Machine-learning estimates, not calculations

| Formula | System | Theory | Remark | Ε(-1/-2) referenced to the valence band edge [eV] |
|---|---|---|---|---|
| monoclinic HfO2 | Sc on Hf's site next to Si on Hf's site | ML-predicted HSE06 | shallow levels aren't counted | 4.89 |